ML-HSE06+D3 predicts that a neutral S vacancy defect (VS) in CsCr₃S₃ (#176) (under sulfur-rich conditions) has a defect formation enthalpy ΔHf of 3.66 eV.

ML-r2SCAN gives a neutral Ru vacancy defect (VRu) in RuGa₂ (#71) (under ruthenium-rich conditions) a defect formation enthalpy ΔHf of 1.72 eV.

ML-r2SCAN gives a neutral Ni vacancy in CoNiGe (Pnma) (Ni-rich) a defect formation enthalpy ΔHf of 0.61 eV.

ML-r2SCAN+D4 predicts that a neutral S vacancy defect (VS) in HgGa₂S₂ (#166) (under sulfur-rich conditions) has a defect formation enthalpy ΔHf of 2.84 eV.

ML-r2SCAN gives a neutral Ta vacancy in Sc2TaGe2 (P-3m1) (Ta-rich) a defect formation enthalpy ΔHf of 1.53 eV.

ML-r2SCAN gives a neutral Al vacancy defect (VAl) in Al₂Si₂O₇ (#96) (under aluminum-rich conditions) a defect formation enthalpy ΔHf of 13.75 eV.

ML-r2SCAN predicts that a neutral S vacancy in ZnS (P63mc) (S-rich) has a defect formation enthalpy ΔHf of 4.04 eV.

ML-r2SCAN+U predicts that a neutral O vacancy defect (VO) in Mg₂LaFe₂O₇ (#139) (under oxygen-rich conditions) has a defect formation enthalpy ΔHf of 1.55 eV.

ML-r2SCAN predicts that a neutral N vacancy defect (VN) in ordered Sc₀.₂₅Al₀.₇₅N (#31) (under nitrogen-rich conditions) has a defect formation enthalpy ΔHf of 5.19 eV.

ML-r2SCAN gives a neutral O vacancy defect (VO) in WIrO₄ (#65) (under oxygen-rich conditions) a defect formation enthalpy ΔHf of 4.32 eV.

ML-r2SCAN predicts that a neutral Pr vacancy defect (VPr) in PrNiBi (#189) (under praseodymium-rich conditions) has a defect formation enthalpy ΔHf of 2.92 eV.

ML-r2SCAN gives a neutral O vacancy defect (VO) in CaZn(CO₃)₂ (#148) (under oxygen-rich conditions) a defect formation enthalpy ΔHf of 4.58 eV.

ML-r2SCAN gives a neutral O vacancy defect (VO) in Na₂SrGa₄Si₄O₁₆ (#45) (under oxygen-rich conditions) a defect formation enthalpy ΔHf of 4.37 eV.

ML-r2SCAN gives a neutral Sc vacancy in ScTi5N5 (C2/m) (Sc-rich) a defect formation enthalpy ΔHf of 4.14 eV.

ML-r2SCAN gives a neutral Te vacancy defect (VTe) in Mo₃Te₄ (#148) (under tellurium-rich conditions) a defect formation enthalpy ΔHf of 2.30 eV.

ML-r2SCAN gives a neutral Mg vacancy defect (VMg) in MgGeO₃ (#62) (under magnesium-rich conditions) a defect formation enthalpy ΔHf of 9.26 eV.

ML-r2SCAN predicts that a neutral Ru vacancy defect (VRu) in BaRuZn₃ (#74) (under ruthenium-rich conditions) has a defect formation enthalpy ΔHf of 0.92 eV.

ML-r2SCAN gives a neutral V vacancy in Sr8V6O19 (Pmmm) (V-rich) a defect formation enthalpy ΔHf of 3.11 eV.

ML-r2SCAN+rVV10 predicts that a neutral In vacancy defect (VIn) in PbIn₄Te₃ (#215) (under indium-rich conditions) has a defect formation enthalpy ΔHf of 0.21 eV.

ML-r2SCAN predicts that a neutral O vacancy in C22H32N2O5 (P1) (O-rich) has a defect formation enthalpy ΔHf of 2.29 eV.

ML-r2SCAN predicts that a neutral Ca vacancy defect (VCa) in Ca₂Cr₆W (#164) (under calcium-rich conditions) has a defect formation enthalpy ΔHf of 2.30 eV.

ML-r2SCANh predicts that a neutral C vacancy defect (VC) in TiC (#225) (under carbon-rich conditions) has a defect formation enthalpy ΔHf of 0.86 eV.

ML-r2SCAN predicts that a neutral Mo vacancy defect (VMo) in Ta₅Mo₄Pt (#123) (under molybdenum-rich conditions) has a defect formation enthalpy ΔHf of 2.86 eV.

ML-r2SCAN predicts that a neutral Sb vacancy in Ca5Sb3O (I4/mcm) (Sb-rich) has a defect formation enthalpy ΔHf of 2.02 eV.